* Sc₂O₂S [P-3m1, trigonal], S vacancy, under the most favorable growth conditions for the defect: ML-r2SCAN with HSE06 band edges (remark: further charges may be stable) energy of defect formation with the Fermi level at the gap centre 0.17 eV
* C₂₂H₁₈CdN₈O₈ [P-1, triclinic], H vacancy: ML-r2SCAN with HSE06 band edges (remark: further charges may be stable) charge-state transition level (0/-) referenced to the VBM 2.87 eV
* crystalline BaW–Al₂O₃ interface, with 7 O/nm² at the interface: ML-r2SCAN (remark: a learned potential made the glass) unrelaxed interfacial separation energy per unit area 2.00 J m⁻²
* HfN (100)–single-layer MoSSe (S side down) interface: ML-r2SCAN+rVV10 unrelaxed separation energy per unit area 1.66 J m⁻²
* amorphous barium-arsenic-tellurium-selenium (8 at.% Ba, 11 at.% As, 32 at.% Te and 49 at.% Se): ML-r2SCAN+rVV10 (remark: a learned potential made the glass) modulus of elasticity in tension 18.0 GPa
* monolayer MoSe2 on Rh(110): ML-r2SCAN+rVV10 with HSE06 band edges (remark: this method failed a lab check) Φ_Bn 0.87 eV
* GaSe [P63/mmc], As on Se's site, in the growth that favours it most: ML-r2SCAN+rVV10 with HSE06 band edges (remark: further charges may be stable) energy of defect formation with the Fermi level at the gap centre 0.47 eV
* CuZn (110) on YTaO₄ (−111): ML-r2SCAN+rVV10 (remark: this method failed a lab check) ideal work of separation (W_sep) 0.68 J m⁻²
* intermetallic La₃Mn₂Zn₄ [P6₃/mcm, hexagonal]: ML-PBEsol predicted band gap E_g 0.00 eV
* amorphous Zr59Ta23La18 oxide: ML-r2SCAN+rVV10 (remark: a learned potential made the glass) density (d) 6.34 g cm⁻³
* Cu₂HfTe₂Se [C2/m, monoclinic], N dopant on a Se site, under the most favorable growth conditions for the defect: ML-r2SCAN with HSE06 band edges (remark: further charges may be stable) energy of defect formation with the Fermi level at the gap centre 1.48 eV
* Pm-3m LaZn(110) on Fm-3m CaO(100): ML-r2SCAN+rVV10 (remark: this method failed a lab check) separation work 0.83 J m⁻²